orthorhombic TiGd2O5 (001), from the bulk band edges
functional: ML-HSE
ionisation energy: 6.46 eV

triclinic WPa4Sr7F44 (-111) [P1], from the bulk band edges
functional: ML-r²SCAN
ionisation energy: 7.76 eV

monoclinic ZnRb2I4 (20-1) [P21/m], from the bulk band edges
functional: ML-r²SCAN+rVV10
ionisation energy: 5.63 eV

H4C10I2O2F [P-6m2], (11-26) surface, from the bulk band edges
functional: ML-HSE
ionisation energy: 5.76 eV